Properties predicted by machine learning for known or invented materials (not calculations)

[ML-DFT (r2SCAN)] CuTi3O8 (space group P-1), (010) surface: surface energy per unit area = 0.70 J m⁻²
[ML-r²SCAN+U+rVV10] CuVMoO₆(401̄) surface (space group #12): surface energy per unit area = 0.56 J m⁻²
[ML-r²SCAN+rVV10] InAlN2 (space group Pna21), (201) surface: surface energy per unit area = 2.14 J m⁻²
[ML-r²SCAN+rVV10] LiGaV₄O₈(110) surface (space group #82): surface energy per unit area = 1.67 J m⁻²
[ML-r²SCAN+rVV10] SrZnTe₂(111) surface (space group #31): surface energy per unit area = 0.46 J m⁻²
[ML-DFT (r2SCAN)] Si₁₃As₉(101) surface (space group #10): surface energy per unit area = 0.18 J m⁻²
[ML-DFT (r2SCAN)] MgGe₂SiN₄(211) surface (space group #121): surface energy per unit area = 1.43 J m⁻²
[ML-DFT (r2SCAN)] ScSbSe(100) surface (space group #129): surface energy per unit area = 0.47 J m⁻²
[ML-DFT (r2SCAN)] Ba₂LaLuIn₂Te₈(021) surface (space group #4): surface energy per unit area = 0.38 J m⁻²
[ML-r²SCAN+rVV10] Al₂BTe₅Se(011) surface (space group #33): surface energy per unit area = 0.31 J m⁻²
[ML-DFT (r2SCAN)] YCrSb₃(010) surface (space group #57): surface energy per unit area = 0.73 J m⁻²
[ML-DFT (r2SCAN)] BiGaN2 (space group Pmc21), (010) surface: surface energy per unit area = 0.54 J m⁻²
[ML-r²SCAN+rVV10] YBiPdSe₃(001) surface (space group #63): surface energy per unit area = 0.57 J m⁻²
[ML-r²SCAN+rVV10] ZnGaSbTe(001) surface (space group #111): surface energy per unit area = 0.62 J m⁻²
[ML-DFT (r2SCAN)] Pt₃Ir(221) surface (space group #221): surface energy per unit area = 1.98 J m⁻²
[ML-DFT (r2SCAN)] Sr₆Co₂Ga(011) surface (space group #71): surface energy per unit area = 0.49 J m⁻²